These calculated values have been blurred a little, so none is exact.

According to approximate HSE06+SOC, the CBM of the second layer relative to the first layer for GaP/AlP on GaP(110) equals about -0.2 eV.
For Hg0.5625Cd0.4375S/Zn0.4375Mg0.5625Se on InP(110), the CBM of the second layer relative to the first layer expected from approximate HSE06+SOC is 1.45 eV.
What does approximate HSE06+SOC give for the CBM of the second layer relative to the first layer of the In$_{0.5}$Al$_{0.25}$Ga$_{0.25}$As/In$_{x}$Ga$_{1-x}$As (x = 0.8125) heterojunction on InP(001)? about -0.58 eV.
For a system consisting of the CdS/CdS$_{1-x}$Se$_{x}$ (x = 0.25) heterojunction on InP(001), the approximate HSE06+SOC CBM of the second layer relative to the first layer is 0.37 eV.
For reference, the approximate dielectric-dependent hybrid+SOC CBM of the second layer relative to the first layer for La0.5Bi0.5InO3/Ba0.5Pb0.5ZrO3 on Ba0.5Pb0.5ZrO3(001) (remark: this method failed a lab check: barrier for electrons) is 0.26 eV.
The CBM of the second layer relative to the first layer for the β-(In$_{x}$Ga$_{1-x}$)$_{2}$O$_{3}$ (x = 0.125)/β-(Al$_{x}$Ga$_{1-x}$)$_{2}$O$_{3}$ (x = 0.125) heterojunction on β-Ga$_{2}$O$_{3}$(−201), according to approximate dielectric-dependent hybrid+SOC, is 0.1 eV.
In the case of the GaAs$_{1-x}$P$_{x}$ (x = 0.9375)/In$_{x}$Ga$_{1-x}$P (x = 0.25) heterojunction on GaAs$_{0.0625}$P$_{0.9375}$(001), the CBM of the second layer relative to the first layer from approximate HSE06+SOC is -0.2 eV.
In this work, the CBM of the second layer relative to the first layer for the CaSnO$_{3}$/Ba$_{x}$Pb$_{1-x}$TiO$_{3}$ (x = 0.5) heterojunction on GdScO$_{3}$(001) (remark: this method failed a lab check: barrier for electrons) at the approximate dielectric-dependent hybrid+SOC level is -0.51 eV.
